# ML estimates for materials that may not exist

## amorphous Cu71Sn29 oxide
ML-r2SCAN results
remark: a learned potential made the glass
static dielectric constant: 14

## CeCuMgS$_3$ [P2$_1$/m, no. 11]
ML-HSE06 results
predicted band gap: 1.7 eV

## Ho5Se7 [C2/m]
ML-r2SCAN results
resistivity at 300 K: 86 μΩ cm

## MnSSiN$_3$ [Pna2$_1$, no. 33]
ML-r2SCAN results
mean electron effective mass: 2.1 electron masses

## Li$_2$SiN$_2$ [P4$_2$/nmc, no. 137], neutral nitrogen vacancy (V$_\text{N}$), N-rich conditions
ML-r2SCAN results
formation energy: 5.3 eV

## Al$_4$SiC$_4$ [Pnnm, no. 58], (010) facet
an ML model of the study of adsorption in HSE06+D4 (starting from r2SCAN's structures) results
adsorption energy of S by HSE06+D4: -1.7 eV

## SrTiO$_3$/Sr$_{0.5}$Pb$_{0.5}$Zr$_{0.25}$Sn$_{0.75}$O$_3$ interface (substrate: Ba$_{0.5}$Pb$_{0.5}$Sn$_{0.5}$Ti$_{0.5}$O$_3$(001))
an ML model of a dielectric-dependent hybrid + spin-orbit coupling results
remark: this method failed a lab check
electron barrier from the first layer into the second: 1.2 eV

## NaGeSeBr [P21]
ML-r2SCAN+rVV10 results
mean electron effective mass: 0.4 electron masses

## CsNO$_3$ [Pmmn, no. 59]
ML-r2SCANh results
predicted band gap: 4.8 eV

## Pt$_4$AuZn$_5$ [P4/mmm, no. 123], (111) facet
ML-r2SCAN results
surface energy: 1.4 J/m²

## IrSiS [P2$_1$/c, no. 14], nitrogen substituting for sulfur (N$_\text{S}$), at the allowed chemical potentials that minimize its formation energy
ML-r2SCAN with HSE06 band edges results
remark: further charges may be stable
formation energy with Fermi level in mid gap: 3.4 eV

## SmSbS$_3$ [P2$_1$/c, no. 14]
ML-r2SCAN results
electronic permittivity: 7.5

## Zn(NH$_2$)Cl [P2$_1$2$_1$2$_1$, no. 19]
ML-HSE06 results
predicted band gap: 5.2 eV

## La$_{0.5}$Y$_{0.5}$Al$_{0.5}$In$_{0.5}$O$_3$/PbHfO$_3$ interface (substrate: SrGeO$_3$(001))
an ML model of a dielectric-dependent hybrid + spin-orbit coupling results
remark: this method failed a lab check
hole barrier from the first layer into the second: -1.0 eV

## RhSn2 on Si(110), with segregated Mo
ML-r2SCAN results
interface energy: 0.8 J/m²

## amorphous Si70Cu19B11 oxynitride with 35% N
ML-r2SCAN+rVV10 results
remark: a learned potential made the glass
Young's modulus: 106 GPa